Approximate values: calculated results with some random noise added.

The entry for the fluorine interstitial at the interface between Al0.25Ga0.75N and the GaN(0001) substrate (impurity sheet density 2.85×10¹⁴ cm⁻²) records the approximate r2SCAN energy to transfer the dopant from the Al0.25Ga0.75N interior to the interface as about -0.09 eV.
Result for Cd substituting for Ga or In at the In0.25Ga0.75As/GaAs(001) interface (impurity sheet density 1.56×10¹⁴ cm⁻²), approximate r2SCAN level, energy to transfer the dopant from the GaAs interior to the interface: -0.24 eV.
In the approximate r2SCAN description of gallium replacing germanium or silicon at the interface between the Ge layer and the Si0.25Ge0.75(001) substrate (impurity sheet density 1.59×10¹⁴ cm⁻²) (remark: the alloy is an ordered stand-in), the ΔE_seg (bulk Ge → interface) is about 0.01 eV.
For the energy to transfer the dopant from the Si0.5Ge0.5 interior to the interface for Se replacing Ge or Si at the interface between Si0.5Ge0.5 and the Si(110) substrate (impurity sheet density 1.19×10¹⁴ cm⁻²) (remark: the alloy is an ordered stand-in), the approximate r2SCAN value is 0.0 eV.
We consider Cl (interstitial) at the boundary between the Si0.75Ge0.25 layer and the underlying Si(110) (impurity sheet density 1.19×10¹⁴ cm⁻²) (remark: the alloy is an ordered stand-in), for which the approximate HSE06 energy to transfer the dopant from the Si0.75Ge0.25 interior to the interface is about 0.00 eV.
Note on GaAs on Ge(110) with Te incorporated on Ge sites at the interface (impurity sheet density 1.46×10¹⁴ cm⁻²): ΔE_seg (bulk Ge → interface) with approximate r2SCAN is about -0.19 eV.
